Machine-learning estimates, not calculations

1. ZrSiO₄ [I4₁/amd], La atom occupying a Zr lattice site complexed with a C atom occupying an O lattice site: ML-estimated HSE06 (remark: shallow levels aren't counted) transition level ε(0/+) measured from the VBM 3.17 eV
2. C-type Sc₂O₃, S atom occupying an O lattice site complexed with a F atom occupying an O lattice site: ML-estimated HSE06 binding energy (positive = bound) for Fermi energy at the conduction band edge 0.45 eV
3. romarchite (SnO), Na in an interstitial position complexed with a F atom occupying an O lattice site: ML-HSE06 binding energy (positive = bound) for Fermi energy at mid-gap -0.17 eV
4. SiC [F4̄3m], diffusion of Si-site O via Si vacancies, 3C, q = +1: surrogate r2SCAN migration barrier 5.72 eV
5. sphalerite ZnSe, Sn atom occupying a Zn lattice site complexed with a Fe atom occupying a Zn lattice site: ML-HSE06 binding energy (positive = bound) for Fermi energy at mid-gap 0.17 eV
6. MgO [Fm-3m], interstitial Co next to interstitial H: ML-predicted HSE06 binding energy (positive = bound) for Coᵢ (q = +1) + Hᵢ (q = -1) ⇌ (Coᵢ-Hᵢ) (q = 0) 1.17 eV
7. alpha-Al2O3 [R-3c], vacancy of Al next to interstitial vanadium (V, which isn't a vacancy): surrogate HSE06 binding energy (positive = bound) for Va_Al (q = -3) + vanadiumᵢ (q = +3) ⇌ (Va_Al-vanadiumᵢ) (q = 0) 4.96 eV
8. beta-Ga₂O₃ [C2/m], Si atom occupying a Ga lattice site complexed with a Ca atom occupying a Ga lattice site: ML-estimated HSE06 binding energy (positive = bound) for neutral pair from neutral constituents 3.98 eV
9. C [Fd3̄m], S hopping between interstitial positions, diamond-cubic, q = -2: ML-predicted r2SCAN migration barrier 4.03 eV
10. zinc-blende BAs, Fe in an interstitial position complexed with an In atom occupying a B lattice site: ML-estimated HSE06 (remark: shallow levels aren't counted) transition level ε(+/2+) measured from the VBM 0.1 eV
11. ZrO2 [P21/c], Fe migration by the vacancy mechanism, monoclinic, on Zr's site, paired with a vacancy of Zr, charge 0: ML-HSE06 migration barrier 2.89 eV
12. 2H-WS2 [P63/mmc], Ge on W's site next to Ti on W's site: ML-predicted HSE06 binding energy (positive = bound) for Fermi energy at the valence band edge 0 eV